Predictions of a model fitted to DFT for possibly hypothetical materials (not calculations):

formula & theory & remark & work of adhesion (Wad) [J m-2] \\
\hline
bilayer Sr(OH)2 & ML-r2SCAN+rVV10 & this method failed a lab check & 0.477 \\
bilayer CdBr2 & ML-r2SCAN+rVV10 & this method failed a lab check & 0.185 \\